Estimates for ideal, clean interfaces

According to ML-r2SCAN+rVV10, Fm-3m cobalt (100) grown on Pm-3m Ti<sub>3</sub>AlC (100) has a work of separation of 4.11 J/m².
According to ML-r2SCAN+rVV10, Fm-3m triiron aluminide (110) grown on Fm-3m terbium nitride (100) (remark: this method failed a lab check: work of separation) has a work of separation of 2.57 J/m².
According to ML-r2SCAN+rVV10, Cmcm BaPd(010) on P6/mmm TaB2(10-12) has a work of separation of 2.28 J/m².
At the ML-r2SCAN+rVV10 level, P6<sub>3</sub>/mmc Ta<sub>2</sub>GaC (0001) grown on R-3m PdCoO<sub>2</sub> (01-15) shows a work of separation of 4.49 J/m².
At the ML-r2SCAN+rVV10 level, Pm-3m TiRe (111) grown on Pm-3m TiTc (110) shows a work of separation of 5.03 J/m².
According to ML-r2SCAN+rVV10, Pm-3m LaZn (110) grown on P2/c lutetium tantalate (010) (remark: this method failed a lab check: work of separation) has a work of separation of 1.08 J/m².
At the ML-r2SCAN+rVV10 level, P-42<sub>1</sub>c Pd<sub>4</sub>Se (100) grown on R-3m RbNdS<sub>2</sub> (10-14) (remark: this method failed a lab check: work of separation) shows a work of separation of 1.27 J/m².
According to ML-r2SCAN+rVV10, Pm-3m MgAu(111) on P-3m1 Ni2In3(0001) has a work of separation of 2.56 J/m².
According to ML-r2SCAN+rVV10, Pnma Cr3C(010) on P6/mmm ThIr5(0001) has a work of separation of 6.67 J/m².
At the ML-r2SCAN+rVV10 level, Im-3m tungsten (110) grown on P6<sub>3</sub>/mmc rhodium monotelluride (10-11) shows a work of separation of 3.76 J/m².
At the ML-r2SCAN+rVV10 level, P4/mmm Sr2Nb5O9(001) on Fdd2 Y3Ge5(001) shows a work of separation of 1.25 J/m².
At the ML-r2SCAN+rVV10 level, Fm-3m silver (110) grown on I4/mmm TiGa<sub>3</sub> (101) shows a work of separation of 2.16 J/m².
According to ML-r2SCAN+rVV10, P6/mmm ThNi<sub>2</sub> (0001) grown on I4/mmm diplatinum silicide (112) has a work of separation of 3.67 J/m².
According to ML-r2SCAN+rVV10, F-43m cadmium telluride (100) grown on Pa-3 MgSe<sub>2</sub> (100) has a work of separation of 0.54 J/m².
According to ML-r2SCAN+rVV10, F-43m boron phosphide (111)A grown on R-3m Ca<sub>2</sub>Pt<sub>3</sub>O<sub>8</sub> (0001) has a work of separation of 2.9 J/m².
According to ML-r2SCAN+rVV10, Pnma iron monoboride (001) grown on P6/mmm LaCu<sub>2</sub> (0001) has a work of separation of 2.92 J/m².